# Properties predicted by machine learning for possibly hypothetical materials (not calculations)

ScNi2 on AlAs(110)
functional: ML-r²SCAN
interfacial energy per unit area (γ_int): 0.4 J/m^2

film of RuO₂ on SiGe (110)
functional: ML-r²SCAN
interfacial energy per unit area (γ_int): -4.5 J/m^2

film of YB₂ on AlGaN₂ (0001)
functional: ML-r²SCAN
interfacial energy per unit area (γ_int): 0.3 J/m^2

film of ScB₂ on InAlP₂ (001)
functional: ML-r²SCAN
interfacial energy per unit area (γ_int): 0.6 J/m^2

Tl on Ga2AsSb(110)
functional: ML-r²SCAN
interfacial energy per unit area (γ_int): 0.5 J/m^2

PtTe on InAlP2(001)
functional: ML-r²SCAN
interfacial energy per unit area (γ_int): 0.5 J/m^2

film of Rh on diamond (111)
functional: ML-r²SCAN
interfacial energy per unit area (γ_int): 3.3 J/m^2

film of YAg on GaN (0001)
functional: ML-r²SCAN
interfacial energy per unit area (γ_int): 0.1 J/m^2

film of ScAu on c-BN (110)
functional: ML-r²SCAN
interfacial energy per unit area (γ_int): 2.3 J/m^2

film of SnP₃ on SiGe (110)
functional: ML-r²SCAN
interfacial energy per unit area (γ_int): 0.6 J/m^2

film of PdBi₂ on Ge (110)
functional: ML-r²SCAN
interfacial energy per unit area (γ_int): 0.6 J/m^2

YAu on AlGaAs2(110)
functional: ML-r²SCAN
interfacial energy per unit area (γ_int): -0.3 J/m^2